Surrogate-model predictions

1. body-centered cubic Mo(110)/hexagonal MoP(10$\bar{1}$1): ML-r2SCAN+rVV10 interfacial work of separation 4.75 J m-2
2. cubic ZrOS(100)/cubic SiGe(110): ML-r2SCAN+rVV10 interfacial work of separation 1.67 J m-2
3. hexagonal BaAg$_{5}$(10$\bar{1}$0)/tetragonal BiOF(001): ML-r2SCAN+rVV10 (remark: this method failed a lab check: work of separation) interfacial work of separation 0.75 J m-2
4. cubic SrZrO$_{3}$(100)/tetragonal Ba$_{2}$CaWO$_{6}$(001): ML-r2SCAN+rVV10 interfacial work of separation 2.69 J m-2
5. cubic BN(110)/trigonal Li$_{2}$CeN$_{2}$(0001): ML-r2SCAN+rVV10 interfacial work of separation 1.11 J m-2
6. P-4m2 Si3Ge(110) [diamond structure (100)] on I4/mmm Ba2HfS4(001): ML-r2SCAN+rVV10 interfacial work of separation 0.84 J m-2
7. orthorhombic CaBr$_{2}$(010)/cubic BP(100): ML-r2SCAN+rVV10 interfacial work of separation 0.35 J m-2
8. tetragonal TiAl$_{3}$(001)/rhombohedral Pd$_{20}$Te$_{7}$(01$\bar{1}$2): ML-r2SCAN+rVV10 interfacial work of separation 3.68 J m-2
9. tetragonal Sr$_{4}$As$_{2}$O(001)/cubic Na$_{2}$Se(110): ML-r2SCAN+rVV10 interfacial work of separation 0.59 J m-2
10. Sr(001) on TaN(110) (rock salt structure): ML-r2SCAN+rVV10 (remark: this method has passed no lab check, and failed one on pairs that react) interfacial work of separation 2.48 J m-2
11. Fm-3m GeTe(100) on I4/mmm OsAl2(001): ML-r2SCAN+rVV10 interfacial work of separation 1.36 J m-2
12. monoclinic MoO$_{2}$(10$\bar{1}$)/cubic BAs(110): ML-r2SCAN+rVV10 (remark: this method failed a lab check: work of separation) interfacial work of separation 2.68 J m-2